Estimates for ideal, clean interfaces

surrogate r2SCAN+rVV10 run on P63/mmc Co(10-10) on Cmcm ZrGe2(021) finished: work of separation = 2.88 J m⁻²
surrogate r2SCAN+rVV10 run on Sr(111) in contact with V2C(110) (remark: this method has passed no lab check, and failed one on pairs that react) finished: work of separation = 2.07 J m⁻²
surrogate r2SCAN+rVV10 run on Pm-3m SrMg(100) on P42/mnm ZnF2(100) (remark: this method failed a lab check: work of separation) finished: work of separation = 2.26 J m⁻²
surrogate r2SCAN+rVV10 run on P63/mmc Re(10-10) on Fm-3m ZrN(100) finished: work of separation = 3.15 J m⁻²
surrogate r2SCAN+rVV10 run on P63/mmc Ti2GaC(0001) on P63/mmc Re(10-11) finished: work of separation = 5.75 J m⁻²
surrogate r2SCAN+rVV10 run on P42/mnm MnF2(101) on Fddd RuGa2(010) finished: work of separation = 0.79 J m⁻²
surrogate r2SCAN+rVV10 run on P42/mnm TaO2(110) on P-3m1 CaZn2As2(0001) (remark: this method failed a lab check: work of separation) finished: work of separation = 0.99 J m⁻²
surrogate r2SCAN+rVV10 run on 4H SiC(11-20) on Pnma Cs2S(100) finished: work of separation = 0.56 J m⁻²
surrogate r2SCAN+rVV10 run on Os(0001) in contact with CaWO4(001) (remark: this method failed a lab check: a work of adhesion's change between two substrates) finished: work of separation = 0.87 J m⁻²
surrogate r2SCAN+rVV10 run on Cc Ga2Se3(010) on Cmcm AgCuS(010) finished: work of separation = 0.56 J m⁻²
surrogate r2SCAN+rVV10 run on Pm-3m TiRu(110) on I222 Ag2BaSnS4(100) (remark: this method failed a lab check: work of separation) finished: work of separation = 2.29 J m⁻²
surrogate r2SCAN+rVV10 run on P63/mmc Ti2InN(0001) on Pbcn Mo2C(111) finished: work of separation = 4.46 J m⁻²
surrogate r2SCAN+rVV10 run on TiN(001) in contact with MoB2(10−14) (remark: this method has passed no lab check, and failed one on pairs that react) finished: work of separation = 2.09 J m⁻²
surrogate r2SCAN+rVV10 run on Fm-3m Al(100) on I4/mmm MoSi2(101) finished: work of separation = 2.51 J m⁻²
surrogate r2SCAN+rVV10 run on I-42d ZnGeAs2(101) on Pna21 ZnGeN2(010) finished: work of separation = 0.69 J m⁻²
surrogate r2SCAN+rVV10 run on Im-3m W(111) on Fm-3m NiSi2(110) finished: work of separation = 3.99 J m⁻²
surrogate r2SCAN+rVV10 run on P4/mbm Hf3Ge2(111) on P4/mmm MnPt(110) finished: work of separation = 3.56 J m⁻²
surrogate r2SCAN+rVV10 run on P63/mmc Na3Sb(10-10) on Cmcm CsCuO(100) finished: work of separation = 0.44 J m⁻²
surrogate r2SCAN+rVV10 run on Al(111) in contact with N-terminated ε-TaN-structured TaN(11−21) (remark: this method has passed no lab check, and failed one on pairs that react) finished: work of separation = 2.41 J m⁻²
surrogate r2SCAN+rVV10 run on Fdd2 Y3Ge5(001) on Fm-3m NiSi2(110) finished: work of separation = 1.65 J m⁻²
surrogate r2SCAN+rVV10 run on Cmcm HfGe2(001) on P63/mmc SrCuAs(10-10) (remark: this method failed a lab check: work of separation) finished: work of separation = 1.34 J m⁻²
surrogate r2SCAN+rVV10 run on Pm-3m Sr3SnO(110) on Fd-3m YNi2(110) finished: work of separation = 1.98 J m⁻²
surrogate r2SCAN+rVV10 run on P63/mmc Re(10-10) on Im-3m Li(100) finished: work of separation = 2.68 J m⁻²
surrogate r2SCAN+rVV10 run on P63/mmc Sr(10-10) on Fm-3m Ag(110) finished: work of separation = 1.62 J m⁻²
surrogate r2SCAN+rVV10 run on Pbam Y4C5(100) on Pm-3m FeRh(100) finished: work of separation = 2.22 J m⁻²
surrogate r2SCAN+rVV10 run on R-3m HgIn(01-12) on P6/mmm BaAg5(10-10) finished: work of separation = 1.41 J m⁻²
surrogate r2SCAN+rVV10 run on I41/amd Sn(101) on Pnma ThSe2(101) (remark: this method failed a lab check: work of separation) finished: work of separation = 0.41 J m⁻²
surrogate r2SCAN+rVV10 run on Ni(001) on SrMoO4(112) (scheelite structure) (remark: this method failed a lab check: a work of adhesion's change between two substrates) finished: work of separation = 1.11 J m⁻²
surrogate r2SCAN+rVV10 run on Li(110) in contact with Sr-terminated SrZrO3(101) (remark: this method failed a lab check: a work of adhesion's change between two substrates) finished: work of separation = 0.9 J m⁻²
surrogate r2SCAN+rVV10 run on Cmcm V2B3(111) on Pmmn Ag3Sn(021) finished: work of separation = 2.07 J m⁻²
surrogate r2SCAN+rVV10 run on Pm-3m Sc3InN(100) on Fm-3m Co2FeGa(100) finished: work of separation = 3.64 J m⁻²
surrogate r2SCAN+rVV10 run on R-3m PdCoO2(01-12) on P21/m MoTe2(001) finished: work of separation = 0.78 J m⁻²